Estimated by a model fitted to DFT

[ML-predicted HSE] wurtzite ZnO [P63mc], Li on Zn's site next to interstitial Cl: E_bind (energy cost of separating the pair) for neutral defects = 3.54 eV
[ML-estimated HSE] anatase TiO2 [I4_1/amd, No. 141], Cl–Lu defect pair (Cl_i–Lu_Ti): E_bind (energy cost of separating the pair) for Fermi level in the middle of the gap = 0.35 eV
[surrogate HSE] wurtzite AlN, Zr–Zn defect pair (Zr_Al–Zn_Al): E_bind (energy cost of separating the pair) for (Zn_Al–Zr_Al)¹⁻ from Zn_Al¹⁻ + Zr_Al⁰ = 0.18 eV
[ML-estimated HSE] hexagonal GaN, vacancy–S defect pair (V_Ga–S_N): E_bind (energy cost of separating the pair) for (S_N–V_Ga)¹⁻ from S_N¹⁺ + V_Ga²⁻ = 2.58 eV